Estimates from a network trained on simulations for possibly hypothetical materials (not calculations):

## YF3 (space group P63/m), interstitial H, in the growth that favours it most
ML-r2SCAN with HSE06 band edges results
remark: further charges may be stable
formation energy with the Fermi level at midgap: 1.78 eV

## Ba3CaZn4Cd4As8 (space group P3m1), temperature: 300
ML-r²SCAN results
direction-averaged phonon thermal conductivity of the isotopically pure crystal at 300 K from the Boltzmann transport equation with r2SCAN: 1.61 W/(m K)

## tetragonal NdOCl(001) on top of trigonal Nd2O3(01-11), coincidence cell 2
ML-r2SCAN+rVV10 with HSE06 band edges results
remark: 4f levels left out
VBM of NdOCl relative to Nd2O3: -1.20 eV

## β-Al0.25In0.25Ga1.5O3/β-Al1.5In0.5O3 on β-Al1.25Ga0.75O3(010)
an ML model of a dielectric-dependent hybrid with spin–orbit coupling results
remark: this method failed a lab check
VBM of β-Al0.25In0.25Ga1.5O3 relative to β-Al1.5In0.5O3: 0.27 eV

## AlAs3Bi2(010) slab (space group Pmn21, No. 31)
an ML model of the study of adsorption in HSE06+D4 (starting from r2SCAN's structures) results
E_ads(H) from HSE06+D4: 0.51 eV

## P6422 TaSi2(10-11) on P63/mmc GaS(0001)
ML-r2SCAN+rVV10 results
remark: this method failed a lab check
ideal work of separation: 0.36 J/m²

## CdHg4S5 (space group P3m1, No. 156)
ML-GW (G0W0@r2SCAN) results
predicted band gap E_g: 0.46 eV

## MgS2Zn (space group I-42d, No. 122), Mg–Zn antisite pair, charge: 0
ML-r2SCAN+rVV10 results
antisite pair formation energy (nearby sites): 0.02 eV

## Ca2FN (space group Fd-3m, No. 227), Al dopant on a Ca site (Al_{Ca}), Δμ at the growth limit of lowest defect ΔH_f
ML-r2SCAN with HSE06 band edges results
remark: further charges may be stable
formation energy with the Fermi level at midgap: 0.73 eV

## Ba5Ga4O10 (space group Fmm2, No. 42)
ML-HSE06 results
ε_inf: 3.82

## amorphous As41Ga16Se30Te13
an ML model of a learned potential results
volumetric mass density: 4.74 g/cm3

## Sc2TeS (space group R-3m)
ML-r²SCAN results
bulk elastic modulus: 84 GPa

## Ba2MnTe3 (space group Cmcm)
ML-r2SCAN+rVV10 results
m_h*: 2.11 m0

## amorphous Ge0.67Se0.14S0.19
ML-r2SCAN+rVV10 results
remark: a learned potential made the glass
volumetric mass density: 4.55 g/cm3

## amorphous Ge0.54Zn0.27Hf0.19O1.73
ML-r2SCAN+rVV10 results
remark: a learned potential made the glass
volumetric mass density: 5.63 g/cm3

## Ag3PSe4 (space group Pmn21), As on Se's site, in the growth that favours it most
ML-r2SCAN with HSE06 band edges results
remark: further charges may be stable
formation energy with the Fermi level at midgap: 1.15 eV